BaZr3As3 in P63/m by ML-r²SCAN => absorption of a small sphere in water (400 to 700 nm) 14.0 μm²/μm³
Ga₃Ni₂Sr in Cmcm, No. 63 by ML-r²SCAN => absorption of a small sphere in water (400 to 700 nm) 18.1 μm²/μm³
CaIr8Cu4 in I4/mmm by ML-r²SCAN => absorption of a small sphere in water (400 to 700 nm) 10.4 μm²/μm³
ReTaTi₄ in P4/mmm, No. 123 by ML-r²SCAN => absorption of a small sphere in water (400 to 700 nm) 12.5 μm²/μm³
SnAg₂InAl in R3̄m, No. 166 by ML-r²SCAN => absorption of a small sphere in water (400 to 700 nm) 9.1 μm²/μm³
Bi₂Pd in P2₁/m, No. 11 by ML-r2SCAN+rVV10 => absorption of a small sphere in water (400 to 700 nm) 12.7 μm²/μm³
Pt2Zn4InAl in P-6m2 by ML-r²SCAN => absorption of a small sphere in water (400 to 700 nm) 13.7 μm²/μm³
La₂SrSe₃ in Immm, No. 71 by ML-r2SCAN+rVV10 => absorption of a small sphere in water (400 to 700 nm) 16.4 μm²/μm³